Throughout this document, values are a machine-learned model's estimates of what the named functional would produce, not calculations or measurements. Some random noise has been added.

The short answer is that the ML-HSE06 binding energy (cost of moving the two defects far apart, all species neutral) for one Hf atom in place of a host Si atom with Cr at an interstitial site as its nearest neighbour in SiGe, ordered as zinc blende (the real alloy is random) is 0.8 eV.
What does ML-HSE06 give for the pair binding energy (energy of the isolated neutral defects minus that of the neutral pair) of the first-neighbour pair formed by one Pd atom in place of a host Si atom and a single Au atom replacing Si in silicon? about 0.8 eV.
ML-HSE06 | the Sc interstitial and the S-on-Si substitution on neighbouring sites in Si | pair dissociation energy (energy needed to split the neutral pair into isolated neutral defects) | about 1.14 eV
Evaluating the interstitial trapping energy (energy before capture minus energy after, neutral charge states throughout) for the F interstitial trapped by the MgV cluster in Ge with ML-HSE06 gives 1.8 eV.
With exchange and correlation described by ML-HSE06, the interstitial detachment energy (cost of moving the added interstitial far from the cluster, all species neutral) for the Ta_i defect held at a dopant-vacancy complex of composition Ga2V in Ge (Fd-3m) is about 3.2 eV.
Within the ML-HSE06 approximation, the neutral complex binding energy for W substituting for Si with substitutional Y on the Si site as its nearest neighbour in SiGe (F-43m) takes the value 1.1 eV.
ML-HSE06 puts the pair binding energy for an extra B atom between lattice sites in the first coordination shell of interstitial vanadium in germanium (remark: all defects neutral) at 2.4 eV.
Estimated total binding energy (neutral cluster relative to all its separate neutral parts, positive if bound) for a vacancy decorated with one B and one N on adjacent substitutional sites in silicon (ML-HSE06): 2.7 eV.
Question: For the first-neighbour pair formed by Mo at an interstitial site and Ta on the Ge sublattice in Ge, what is the pair binding strength (energy by which the neutral pair lies below its separate neutral constituents) in ML-HSE06? Answer: 1.7 eV.
ML-HSE06 predicts the stepwise interstitial binding energy for the dopant-decorated vacancy Se4V in Ge (Fd-3m) after capturing Zr at an interstitial site (remark: all defects neutral) to be 2.7 eV.
Method: ML-HSE06; property: vacancy-dopant cluster binding energy (amount by which the neutral cluster lies below all its isolated neutral parts); structure: a vacant site bordered by one Al and one Bi in substitutional positions in germanium; value: 2.4 eV.
